formula & space group & case & method & result \\
\hline
Ni3Al5 & C2/c & (20-1) surface & ML-RPBE & O adsorption energy (RPBE) -1.21 eV \\
Nb3WMo & I4mm & (100) surface & ML-RPBE & H adsorption energy (RPBE) -0.79 eV \\
Tl$_{2}$Si$_{3}$O$_{7}$(001) surface & #113 & - & ML-RPBE & E$_{ads}$ of CO (RPBE) -0.02 eV \\
CuHSiS4 & I-4 & (120) surface & an ML model of the study of adsorption in HSE06 (starting from r²SCAN+rVV10's structures) & E$_{ads}$(H) from HSE06 0.16 eV \\
RhYCa(110) surface & #107 & - & ML-RPBE & Cl adsorption energy (RPBE) -2.58 eV \\
Bi$_{2}$Ag$_{3}$Rb$_{3}$(0001) surface & #166 & - & an ML model of the study of adsorption in HSE06+D4 (starting from r²SCAN+rVV10's structures) & sulfur adsorption energy E$_{ads}$ at the HSE06-D4 level -0.45 eV \\
Pd$_{5}$As$_{4}$Sn(115) surface & #115 & - & an ML model of the study of adsorption in HSE06+D4 (starting from r²SCAN's structures) & ΔE$_{ads}$(OH) at the HSE06-D4 level 0.17 eV \\
In$_{12}$ScLa$_{3}$(114) surface & #123 & - & ML-RPBE & N adsorption energy (RPBE) -0.15 eV \\
CuMgP(201) surface & #62 & - & ML-DFT-r2SCAN & r²SCAN adsorption energy of NH$_{2}$ -0.39 eV \\
Hf4C3N & R-3m & (01-18) surface & ML-DFT-r2SCAN & O adsorption energy (r2SCAN) -0.45 eV \\
Mo$_{3}$Sc$_{2}$O$_{12}$(102) surface & #62 & - & ML-RPBE & H adsorption energy (RPBE) 0.61 eV \\
V$_{3}$RuO$_{9}$(10$\bar{1}$) surface & #15 & - & ML-RPBE & H adsorption energy (RPBE) -0.74 eV \\
Ru$_{3}$TiMg$_{14}$Hf$_{2}$(10$\bar{1}$3) surface & #156 & - & ML-RPBE & O adsorption energy (RPBE) -2.27 eV \\
Pt$_{3}$Hf$_{3}$Mg$_{2}$(0001) surface & #193 & - & ML-RPBE & N adsorption energy (RPBE) -1.82 eV \\
Ru$_{3}$Mo(0001) surface & #194 & - & ML-RPBE & E$_{ads}$ of CO (RPBE) -1.67 eV \\
RhIrPt & P3m1 & (11-20) surface & an ML model of the study of adsorption in HSE06+D4 (starting from r²SCAN's structures) & sulfur adsorption energy E$_{ads}$ at the HSE06-D4 level -2.59 eV \\
Pd3Pb3Bi4 & R-3 & (01-15) surface & an ML model of the study of adsorption in HSE06 (starting from r²SCAN's structures) & E$_{ads}$(H) from HSE06 0.27 eV \\
CuAu$_{6}$Zr(112) surface & #123 & - & ML-RPBE & S adsorption energy (RPBE) -1.14 eV \\
Al$_{4}$CoGd(011) surface & #63 & - & an ML model of the study of adsorption in HSE06+D4 (starting from r²SCAN's structures) & hydrogen adsorption energy E$_{ads}$ at the HSE06-D4 level -0.88 eV \\
Al$_{3}$Fe$_{5}$N$_{2}$(110) surface & #127 & - & an ML model of the study of adsorption in HSE06+D4 (starting from r²SCAN's structures) & ΔE$_{ads}$(CH$_{3}$) at the HSE06-D4 level 0.05 eV \\
IrPt3 & I4/mmm & (114) surface & ML-DFT-r2SCAN & r²SCAN adsorption energy of CO -2.27 eV \\
IrPt & P4/mmm & (101) surface & an ML model of the study of adsorption in HSE06 (starting from r²SCAN's structures) & adsorption energy E$_{ads}$ of CO calculated with the HSE06 hybrid functional -2.13 eV \\
InNi6Cu & P4/mmm & (001) surface & an ML model of the study of adsorption in HSE06 (starting from r²SCAN+rVV10's structures) & E$_{ads}$(H) from HSE06 -0.58 eV \\
Ga$_{16}$Co$_{3}$(110) surface & #68 & - & ML-DFT-r2SCAN & N adsorption energy (r2SCAN) 0.11 eV \\